Q: What does ML-r2SCAN meta-GGA give for Ga<sub>3</sub>Ag<sub>5</sub>Mg<sub>2</sub> [I4<sub>1</sub>/a]?
A: The reflectance (dip in reflectance) is 71 %.

Task: estimate the ML-r2SCAN meta-GGA result for Ag<sub>3</sub>K<sub>2</sub>CsAs<sub>2</sub> [R-3m].
Answer: vibrational free energy (200 K) -22 meV/atom

Q: What does ML-r²SCAN+U shifted to the HSE06 gap give for WAgRbF<sub>6</sub> [P-31c]?
A: The refractive index at 589 nm is 1.5.

Task: estimate the ML-r2SCAN meta-GGA result for RuLaBi<sub>2</sub>O<sub>6</sub> [P-1] (at 300 K).
Answer: median lifetime (heat carriers) 7 ps

Q: What does ML-r2SCAN meta-GGA give for Sc2SP [Fm-3m]?
A: The interband ε2 (1 eV) is 2.1.

Task: estimate the ML-HSE06 hybrid DFT result for a Zr-for-Tm substitution (Zr<sub>Tm</sub>) in Cu<sub>3</sub>Tm<sub>4</sub>Ca<sub>2</sub>RbS<sub>10</sub> [F222] (remark: further charges may be stable; 4f levels left out).
Answer: transition level below conduction band (0/-1) 0.1 eV

Q: What does ML-r2SCAN meta-GGA give for Ga<sub>3</sub>Ta<sub>13</sub> [Amm2]?
A: The elastic constant (C66) is 75 GPa.

Q: What does ML-r²SCAN+rVV10 give for Cs2SeI4Cl2 [I-42m]?
A: The volume is 39 Å³/atom.

Q: What does ML-r²SCAN+rVV10 give for the SiO<sub>2</sub> (101) [P4<sub>1</sub>2<sub>1</sub>2]/ZrSiO<sub>4</sub> (100) [I4<sub>1</sub>/amd] interface?
A: The interface dipole is 2.0 eV.

Q: What does ML-r²SCAN+rVV10 shifted to the HSE06 gap give for Mg6Ga6AsP2N15 [P21]?
A: The Abbe number is 28.

Q: What does ML-r2SCAN meta-GGA give for Cu<sub>4</sub>Ta<sub>3</sub> [I4/mmm]?
A: The permittivity at 633 nm (ε2) is 23.

Task: estimate the ML-r²SCAN with HSE06 band edges result for interstitial Y in YF3 [R-3c] (remark: further charges may be stable).
Answer: transition level below conduction band (+1/0) 1.3 eV

Q: What does ML-r2SCAN meta-GGA give for MoLiCs<sub>2</sub>H<sub>6</sub> [P-3m1]?
A: The electron mass (along c) is 1.0 m_e.

Task: estimate the ML-r²SCAN+rVV10 result for Ge<sub>3</sub>Te<sub>2</sub>S [Immm].
Answer: minimum lattice thermal conductivity 0.65 W/(m K)

Task: estimate the ML-r²SCAN shifted to the HSE06 gap + spin-orbit coupling result for Na2AcScS4 [P2/m].
Answer: birefringence at long wavelengths 0.15

Task: estimate the ML-r²SCAN+rVV10 with HSE06 band edges result for a Sb-for-Se substitution (Sb<sub>Se</sub>) in BaPSe<sub>3</sub> [P2<sub>1</sub>/c] (remark: further charges may be stable).
Answer: transition level below conduction band (+1/0) 2.2 eV

Q: What does ML-r2SCAN meta-GGA give for AlNaCs<sub>2</sub>F<sub>6</sub> [Fm-3m]?
A: The mean longitudinal polar phonon is 41 meV.

Q: What does ML-r²SCAN shifted to the HSE06 gap give for In<sub>3</sub>Nb<sub>3</sub>O<sub>12</sub>B<sub>2</sub> [P-62m]?
A: The onset of direct absorption at 10 per μm is 2.9 eV.

Q: What does ML-r2SCAN meta-GGA give for TaTiBiO<sub>6</sub> [P1]?
A: The Debye temperature of the mean phonon frequency is 665 K.

Q: What does ML-r²SCAN+rVV10 give for ZrSe<sub>2</sub>O<sub>8</sub> [C2/m]?
A: The zero point energy is 75 meV/atom.

Task: estimate the ML-r²SCAN+U result for AlNi<sub>2</sub>BiO<sub>6</sub> [P2<sub>1</sub>].
Answer: log moment slope with log volume 0.2

Q: What does ML-r2SCAN meta-GGA give for AlRh<sub>4</sub>Ag<sub>2</sub>Ca<sub>2</sub> [I4/mmm]?
A: The permittivity at 633 nm (ε1) is -5.

Q: What does ML-r2SCAN meta-GGA give for Ni<sub>2</sub>Y<sub>3</sub>O<sub>9</sub> [Immm]?
A: The rms Fermi velocity is 1.8 ×10⁵ m/s.

Task: estimate the ML-r2SCAN meta-GGA result for SnSbO<sub>4</sub>F [Pnma].
Answer: transverse sound speed 3.1 km/s

Q: What does ML-r²SCAN+rVV10 give for Ti3P-type Ta<sub>3</sub>Si?
A: The states at Fermi level is 0.48 per eV per atom.

Q: What does ML-r2SCAN meta-GGA give for ZnBa<sub>5</sub>Si<sub>2</sub> [I4/mcm]?
A: The interband ε2 (5 eV) is 4.2.

Task: estimate the ML-r²SCAN shifted to the HSE06 gap result for Y<sub>2</sub>RbF<sub>7</sub> [P2/m].
Answer: predicted onset above band gap 0.27 eV

Q: What does ML-r²SCAN+U give for GdCrIrO6 [P-31c] (at 300 K)?
A: The lattice thermal conductivity in 100 nm grains is 5 W/(m K).

Q: What does ML-r²SCAN+rVV10 give for CrCuTe<sub>4</sub> [C2/m]?
A: The states at the Fermi level is 0.27 per eV per atom.

Q: What does ML-r2SCAN meta-GGA give for Ni<sub>2</sub>CuGd<sub>4</sub>Ce<sub>2</sub> [Pnma]?
A: The lowest plasma frequency is 1.4 eV.

Task: estimate the ML-r2SCAN meta-GGA result for PtGa<sub>4</sub>NbMn<sub>2</sub>Ba [P4/nmm].
Answer: interband ε2 (1.25 eV) 27

Q: What does ML-r2SCAN meta-GGA give for ScPbHS<sub>3</sub> [Cmcm]?
A: The distance to the next valence band is 0.20 eV.